## Be2CuNiGe4C3 (space group Cmme)
ML-r2SCAN results
shear modulus: 86 GPa

## Ga3In on amorphous SiO2
ML-r2SCAN results
remark: a learned potential made the glass
unrelaxed work of separation: 0.15 J/m²

## amorphous Ga24Si4Se52Te20
an ML model of a learned potential results
density: 4.64 g/cm³

## a-Hf0.56Si0.26Ti0.18Ox
ML-r2SCAN+rVV10 results
remark: a learned potential made the glass
Young's modulus: 116 GPa

## amorphous Si76Al17La7 oxynitride with 38% N
an ML model of a learned potential results
density: 3.03 g/cm³

## monoclinic C14H8CuN4S2 (space group C2/c)
ML-r2SCAN+rVV10 results
hole mass: 10.6 m_e

## Si3N4 (space group P31c), Pd on Si's site
ML-r2SCAN with HSE06 band edges results
remark: further charges may be stable
transition level above valence band (0/-1): 2.10 eV

## K2MgTi4N4H20 (space group I41/a)
ML-r2SCAN results
mean electron mass: 3.9 m_e

## Sn (100)/YNi2 (111)
ML-r2SCAN+rVV10 results
remark: this method failed a lab check
work of separation: 2.79 J/m²

## monoclinic CaScCrTiO6 (space group Pc)
ML-HSE06, on the structure from r2SCAN results
electronic permittivity: 4.94

## MgIn2 (space group Cmmm), (110) surface
ML-r2SCAN+rVV10 results
work function: 3.98 eV

## orthorhombic Rb2Pd3Se4 (space group Fddd), Br_Se center
ML-DD-RSH-CAM results
remark: further charges may be stable
transition level above valence band (+1/0): 1.23 eV

## orthorhombic RbBi3O4Br2 (space group Amm2), Ni_Rb center
ML-r2SCAN with HSE06 band edges results
remark: further charges may be stable
transition level above valence band (+1/0): 1.87 eV

## monoclinic Ti2Ag7(0 2 1) surface (space group C2/m)
ML-r2SCAN results
work function: 4.24 eV

## orthorhombic TbFeAl2 (space group Cmcm)
ML-r2SCAN results
bulk modulus: 83 GPa

## hexagonal Ca3As2C (space group P-62m)
ML-r2SCAN+rVV10 results
energy of formation: -0.94 eV/atom

## SrTa gate on a-HfO2
ML-r2SCAN results
remark: a learned potential made the glass
unrelaxed work of separation: 2.55 J/m²

## orthorhombic V3Fe5CuGe (space group Pbcm)
ML-r2SCAN results
mean linear thermal expansion at 300 K: 10.8 ppm/K

## rhombohedral Al5CN4(01-15) surface (space group R3m)
ML-r2SCAN results
work function: 4.23 eV

## triclinic Sr3CdBi2O9 (space group P-1)
ML-r2SCAN results
hole mass: 2.29 m_e

## monoclinic Li4CaInFe3O12 (space group Cc)
ML-r2SCAN results
mean lattice thermal conductivity with one isotope of each element at 300 K by the Boltzmann equation in r2SCAN: 3.6 W/(m K)

## I-42d CdSnAs2(100) on I-43d Bi4Ge3O12(100), fit 2
ML-r2SCAN+rVV10 with HSE06 band edges results
valence offset (film less substrate): 2.48 eV

## monoclinic Rb2W2O7 (space group P21/c)
ML-GW (G0W0 from HSE06) results
estimated band gap: 4.98 eV

## Os (0001)/single-layer GaSe contact
ML-r2SCAN+rVV10 with HSE06 band edges results
remark: this method failed a lab check
electron barrier: 0.87 eV